Estimated by a model fitted to DFT

| Crystal | Symmetry | System | Functional | Result |
|---|---|---|---|---|
| 4H-SiC | - | 1NN complex of the Mg-on-Si substitution with an interstitial Be atom | ML-estimated HSE06 | defect-pair binding energy for Mg_Si(-2) + Be_i(+2) → Mg_Si–Be_i(0) 3.25 eV |
| cubic InP | F-43m | first-neighbour pair formed by the In vacancy and an extra Na atom between lattice sites | ML-HSE06 | binding energy (positive if they attract) (v_In(-1) + Na_i(+1) → v_In–Na_i(0)) 0.72 eV |
| diamond cubic Si | Fd-3m | Be on Si's site next to interstitial vanadium (V, which isn't a vacancy) | ML-predicted hybrid DFT (HSE06) | Eb (n-type limit, EF = Ec, positive = bound) 1.16 eV |
| HfZrO4 | Pc | S occupying one O site and F at a site normally held by O side by side, an ordered alloy | estimated HSE06 | fixed-charge binding energy for F_O(-1) + S_O(0) → F_O–S_O(-1) 0.45 eV |
| diamond | - | complex of a Cl_C substitution and a Cr interstitial | estimated HSE06 | complex binding energy for total charge +1 3.39 eV |
| wurtzite ZnO | P63mc | complex of C on the Zn site and a Na atom at an interstitial site | ML-estimated HSE06 | association energy for C_Zn(0) + Na_i(+1) → C_Zn–Na_i(+1) 0.77 eV |
| β-Ga2O3 | - | one Mn atom in place of a host Ga atom directly beside Ca substituting for Ga | ML-estimated HSE06 | binding energy (positive if they attract) (Ca_Ga(-1) + Mn_Ga(+1) → Ca_Ga–Mn_Ga(0)) 0.61 eV |
| polar orthorhombic HfO2 | - | Nb_Hf-Li_i complex | estimated HSE06 | binding energy (Fermi level at mid-gap) 0.07 eV |
| monoclinic ZrO2 | - | F_i-K_i pair | surrogate HSE06 | binding energy (positive if they attract) (F_i(0) + K_i(+1) → F_i–K_i(+1)) 0.43 eV |
| low quartz (SiO2) | - | yttrium substituting for silicon beside arsenic replacing an oxygen atom | ML-HSE06 | complex binding energy for total charge 0 2.77 eV |
| wurtzite GaN | P63mc | Ga-on-N substitution and the Ta-on-Ga substitution on neighbouring sites | surrogate HSE06 | equilibrium binding energy at the conduction band's bottom 2.08 eV |
| rhombohedral LaAlO3 | - | complex of Zr on the La site and an extra, interstitial H atom | ML-predicted HSE06 | association energy for Zr_La(0) + H_i(-1) → Zr_La–H_i(-1) 0.4 eV |
| wurtzite AlN | - | As on N's site next to interstitial N | surrogate HSE06 | binding energy with pair and constituents neutral 0.61 eV |
| zircon, ZrSiO4 | - | Al_Si-C_O complex | ML-estimated HSE06 | binding energy with pair and constituents neutral 2.92 eV |
| 2H-MoS2 | - | single Re atom replacing Mo and interstitial Be side by side | surrogate HSE06 | binding energy at E_F = the valence band's top -0.98 eV |
| beta-Si3N4 | - | Ge-on-Si substitution adjacent to the Sr-on-Si substitution | ML-predicted HSE06 | binding energy with the Fermi level at the valence band's top 0.2 eV |